Crystal & Method & Remark & Hole barrier from the first layer into the second [eV] \\
\hline
In$_{0.4375}$Ga$_{0.5625}$As$_{0.5625}$P$_{0.4375}$/In$_{0.875}$Ga$_{0.125}$As$_{0.6875}$P$_{0.3125}$ heterojunction (substrate: InP(001)) & ML-HSE06 with spin–orbit coupling & this method failed a lab check & -0.03 \\
GaP/In$_{0.3125}$Al$_{0.1875}$Ga$_{0.5}$P heterojunction (substrate: GaAs(001)) & ML-HSE06 with spin–orbit coupling & this method failed a lab check & 0.23 \\
InGaAs (In fraction 0.25)/GaAs$_{0.375}$P$_{0.25}$Sb$_{0.375}$ heterojunction (substrate: GaP(001)) & ML-HSE06 with spin–orbit coupling & this method failed a lab check & -0.39 \\
In0.875Ga0.125As/Zn0.75Cd0.25Te on In0.375Al0.625As(001) & ML-HSE06 with spin–orbit coupling & this method failed a lab check & -0.10 \\
In0.4375Ga0.5625P0.4375Sb0.5625/GaAs0.25Sb0.75 on InP(001) & ML-HSE06 with spin–orbit coupling & this method failed a lab check & -0.20 \\
InAlSb (In fraction 0.8125)/InSb heterojunction (substrate: In$_{0.9375}$Al$_{0.0625}$As(001)) & ML-HSE06 with spin–orbit coupling & this method failed a lab check & -0.13 \\
AlP/In$_{0.1875}$Ga$_{0.8125}$As$_{0.5625}$P$_{0.4375}$ heterojunction (substrate: InP(001)) & ML-HSE06 with spin–orbit coupling & this method failed a lab check & -0.63 \\
Al$_{0.0625}$Ga$_{0.9375}$As$_{0.375}$P$_{0.625}$/AlGaAs (Al fraction 0.25) heterojunction (substrate: GaAs(110)) & ML-HSE06 with spin–orbit coupling & this method failed a lab check & -0.09 \\
ZnCdS (Zn fraction 0.1875)/GaAs heterojunction (substrate: GaAs(001)) & ML-HSE06 with spin–orbit coupling & this method failed a lab check & -1.39 \\
MgSSe (Se fraction 0.0625)/InP heterojunction (substrate: InP(110)) & ML-HSE06 with spin–orbit coupling & this method failed a lab check & -1.69 \\
InP/In0.625Ga0.375P on GaAs(001) & ML-HSE06 with spin–orbit coupling & this method failed a lab check & 0.13 \\
InGaP (In fraction 0.625)/In$_{0.1875}$Al$_{0.8125}$As$_{0.125}$P$_{0.875}$ heterojunction (substrate: InP(001)) & ML-HSE06 with spin–orbit coupling & this method failed a lab check & 0.20 \\